monoclinic K2Li4In6Si3O18 (space group P21/m, monoclinic)
functional: ML-DFT (r2SCAN)
highest zone-centre LO frequency: 1034 cm-1

YGa2 on Ge(111)
functional: ML-r²SCAN with HSE06 band edges
remark: this method failed a lab check
p-type SBH: 0.25 eV

tetragonal SrIn2Pt4Au16 (space group I4mm, tetragonal)
functional: ML-DFT (r2SCAN)
Fermi velocity vF (rms): 6.46 ×10⁵ m/s

antimony(0001) in contact with rock salt-structured vanadium nitride (001)
functional: ML-r²SCAN+rVV10
interlayer distance at the interface: 2.82 angstrom

tetragonal CrHfFe2Bi2 (space group I-42d, tetragonal)
functional: ML-DFT (r2SCAN)
electron effective mass in the ab plane: 0.94 m_0

tetragonal Ca2La2Sb2O (space group I4/mmm, tetragonal)
functional: ML-r²SCAN+rVV10
spectral reflectance R(λ) at 633 nm: 25.3 %

tetragonal Ti2Mn2Si4GeRu (space group I-4m2, tetragonal)
functional: ML-DFT (r2SCAN)
Fermi velocity vF (rms): 2.48 ×10⁵ m/s

orthorhombic TeB (space group Cmcm, orthorhombic)
functional: ML-revTPSS
mass per unit volume: 5.51 g/cm³

rhombohedral Sc2InSe (space group R3m, rhombohedral)
functional: ML-DFT (r2SCAN)
resistivity–mean free path product along the worst axis: 37.6 ×10⁻¹⁶ Ω m²

chalcopyrite AgInTe2, H_i center, in the growth environment that most promotes this defect
functional: ML-r²SCAN+rVV10 with HSE06 band edges
remark: further charges may be stable
energy of formation for net charge -1 with the electron chemical potential at the VBM: 2.66 eV

EuLaMg4Pt2 (space group Amm2)
functional: ML-DFT (r2SCAN)
speed of longitudinal sound waves: 3.66 km s⁻¹

orthorhombic CaCdS2 (space group Pna21, orthorhombic)
functional: ML-DFT (r2SCAN)
speed of longitudinal sound waves: 4.22 km s⁻¹

trigonal Rb3PaU2O9 (space group P-3m1, trigonal)
functional: ML-r²SCAN and PBEsol
electronic polarisability: 30.6 Å³ per formula unit

La3GdLu4Fe3Mo3O24 (space group I-4)
functional: ML-r²SCAN+U
constant-volume specific heat (Cv, 298 K): 0.357 J/(g K)

orthorhombic LaAt3 (space group Cmcm, orthorhombic)
functional: ML-r²SCAN+rVV10
estimated ∂Eg/∂(ln V): 2.54 eV

monoclinic BaAgScTe3 (space group P21/m, monoclinic)
functional: ML-r²SCAN+rVV10 shifted to the HSE06 gap
birefringence (λ = 589 nm): 0.32